## Rh$_{3}$MgSe$_{4}$ (I4/mmm)
ML-r²SCAN results
plasma energy ħω_p: 3.34 eV

## InPt$_{6}$Fe (P4/mmm)
ML-r²SCAN results
plasma energy ħω_p: 4.36 eV